Formula	Space group	Method	Daylight transmission at 10 nm thickness [%]
Y2PtGa3	Cm	ML-DFT-r2SCAN	25.7
NaPd2	Fd-3m	ML-DFT-r2SCAN	30.6
Ag2FeSi	Cmcm	ML-DFT-r2SCAN	23.5
Ba2AuCu3	Fmmm	ML-DFT-r2SCAN	39.5